1. HfCrYO6 [Cc]: ML-r2SCAN+U energy of the next same-spin conduction band above the lowest conduction band 0.01 eV
2. RuBiSrO5 [Pca21]: ML-r2SCAN+U energy of the next same-spin conduction band above the lowest conduction band 0.01 eV
3. MnHP2O7 [P21/c]: ML-r2SCAN+U energy of the next same-spin conduction band above the lowest conduction band 0.01 eV
4. Mn3Ba7O15 [P1]: ML-DFT (r2SCAN) energy of the next same-spin conduction band above the lowest conduction band 0.03 eV